{"formula": "Ca3SnO", "sg": "Pm-3m", "case": "O migration by the interstitial mechanism, path: the easiest", "xc": "ML-r²SCAN+rVV10 on a learned potential's paths", "diffusion energy barrier [eV]": 0.62}
{"formula": "Zr3MoCo8(11-26) surface", "sg": "R3m", "xc": "ML-r²SCAN", "surface energy σ [J/m2]": 2.49}